ML-r2SCAN+rVV10 gives Si5H5GaF3NO in P-1 a hole eff. mass of 1.78 m₀. ML-DFT (r2SCAN) gives Ba4CaO5 in P1 a hole eff. mass of 1.63 m₀. ML-r2SCAN+U predicts that GaVO4 in Pmn2_1 has a hole eff. mass of 2.69 m₀. ML-r2SCAN+U gives Ca2MnPuO6 in R-3 a hole eff. mass of 1.73 m₀. ML-r2SCAN+rVV10 predicts that C14H11FN2OSe in P-1 has a hole eff. mass of 7.9 m₀. ML-DFT (r2SCAN) predicts that NaAlO2 in Pbca has a hole eff. mass of 7.7 m₀. ML-r2SCAN+rVV10 gives C7H5Cl6OSb in P2_1/m a hole eff. mass of 5.6 m₀. ML-DFT (r2SCAN) predicts that La3RbGeS7 in P6_3 has a hole eff. mass of 1.80 m₀. ML-DFT (r2SCAN) gives CsLiLa2TeMoO10 in Cmcm a hole eff. mass of 5.4 m₀. ML-r2SCAN+rVV10 gives Ga2O2(SeO3) in P2_1/c a hole eff. mass of 5.9 m₀. ML-r2SCAN+rVV10 predicts that Ag2BiPSe4 in P1 has a hole eff. mass of 0.66 m₀. ML-DFT (r2SCAN) predicts that LiAlSe2 in Pna2_1 has a hole eff. mass of 1.37 m₀.